Surrogate-model predictions

Calculations on a complex of C on the Mg sublattice and the P-on-O substitution at nearest-neighbour separation in rock-salt MgO with ML-predicted HSE06 yield a neutral complex dissociation energy of 4.45 eV.
Calculations on a nearest-neighbor pair of an extra, interstitial iron atom and substitutional hafnium on the zinc sublattice in zinc-blende ZnSe (F-43m) with surrogate HSE06 yield an association energy for Hf_Zn(+2) + Fe_i(+1) → Hf_Zn–Fe_i(+3) of -0.67 eV.
With surrogate HSE06, we obtain for F substituting for O with the Li interstitial as its nearest neighbour in wurtzite ZnO (P63mc) a binding energy in the neutral charge state of -0.54 eV.
Calculations on a defect pair of substitutional Mg and vanadium in an interstitial position in cubic diamond (C) with estimated HSE (remark: shallow levels aren't counted) yield a (0/-1) defect level above the top of the valence band of 3.66 eV.